a Ni (111)/Si-terminated RuSi (111) stack was studied in ML-r²SCAN+rVV10 (remark: this method failed a lab check), where its work of separation equals 3.7 J/m².
the Pd4Pt4Zn (1 0 0) surface (C2/m) was studied in ML-r²SCAN, where its surface energy equals 1.8 J/m2.